Q: What does ML-DFT-r2SCAN give for the (110) surface of HfTi5N3 [Cmmm]?
A: The E_vac − EF is 3.7 eV.

Task: estimate the ML-DFT-HSE06 result for Rb₃Cs₂USe₆ [C2/m].
Answer: predicted band-gap energy 1.6 eV

Q: What does ML-DFT-HSE06 give for Cs2HfO2(O2) [Cmcm]?
A: The predicted band-gap energy is 4.9 eV.

Task: estimate the ML-DFT-r2SCAN result for amorphous Ge70Al30 oxynitride with 20% N (remark: a learned potential made the glass).
Answer: predicted E_gap (incl. tail states) 2.9 eV

Task: estimate the ML-DFT-r2SCAN result for Rb₄Fe₁₆GeTe₁₉ [C2].
Answer: bulk modulus K 20 GPa

Task: estimate the ML-DFT-r2SCAN result for CoRh₄In₃ [P4/mmm].
Answer: shear modulus 71 GPa

Task: estimate the ML-DFT-HSE06 result for Cs₂PbCl₂Br₂ [I4/mmm].
Answer: predicted band-gap energy 3.3 eV

Task: estimate the ML-DFT-r2SCAN result for a Pd₂NiAl(221) slab [P4/mmm].
Answer: E_vac − EF 4.5 eV